Neural-network predictions for known or invented materials.

ML-r2SCAN run on LaYRu2Pd (Imm2) finished: shear modulus = 31 GPa
ML-r2SCAN run on calcium magnesium mercury sulfide Ca2MgHgS4 (I-42m), (101) slab finished: ionization energy = 5.6 eV
ML-r2SCAN run on Na4WSe4S (Aem2), at T = 300 K finished: isotopically pure lattice thermal conductivity = 0.5 W/(m K)
ML-r2SCAN run on Zr5P3 (P63/mcm) finished: mean linear thermal expansion at 300 K = 8 ppm/K
ML-r2SCAN run on amorphous Zr0.58Al0.25Mo0.17 alloy (remark: a learned potential made the glass; the modulus is about 15% above a fully relaxed glass's) finished: Young's modulus = 97 GPa
ML-r2SCAN run on YCoCrSi2 (Cmmm) finished: predicted band gap = 0.0 eV
ML-r2SCAN run on Sc2Ti2C3 (C2/m) finished: shear modulus = 116 GPa
ML-r2SCAN run on CaSn2 (R-3m), (10-11) surface finished: surface energy = 0.7 J/m2
ML-r²SCAN+U run on copper nickel oxide Cu2Ni3O5 (C2/m) finished: shear modulus = 80 GPa
ML-r2SCAN run on cesium rhodium oxide Cs4RhO5 (P2_1/m) finished: mean linear thermal expansion at 300 K = 24 ppm/K
ML-r²SCAN+rVV10 with HSE06 band edges run on Ce3Th4O14 (C2/m), interstitial O (remark: further charges may be stable) finished: transition level above valence band (+1/0) = 0.8 eV
ML-r²SCAN+rVV10 run on I-42d AgAlSe2(101) on Pmc21 ScAlN2(110) [wurtzite (10-10)] (remark: this method failed a lab check) finished: work of separation = 1.4 J/m²
ML-r²SCAN with HSE06 band edges run on LaBO3 (P21/m), F on O's site, in the growth that favours it most (remark: further charges may be stable) finished: formation energy with Fermi level in mid gap = 0.4 eV
ML-r²SCAN+rVV10 run on amorphous Zn22.2Mg13.6Ge7.2Sn2.3O54.8 (remark: a learned potential made the glass) finished: density = 4.8 g/cm³
ML-PBEsol run on TlCu intermetallic (Fm-3m), (110) slab finished: surface energy = 0.5 J/m2
ML-r2SCAN run on Mo3Ru/Al2O3 (remark: a learned potential made the glass) finished: unrelaxed work of separation = 2.3 J/m²